Estimates from a network trained on simulations for real and hypothetical materials:

[ML-r2SCAN+U shifted to the HSE06 gap] tetragonal AlNbVO6 (P42nm, no. 102): efficiency of an ideal solar cell 0.5 μm thick by direct absorption = 3.8 %
[ML-r2SCAN shifted to the HSE06 gap] monoclinic Na2ZnB6O11 (C2/c, no. 15): efficiency of an ideal solar cell 0.5 μm thick by direct absorption = 0.0 %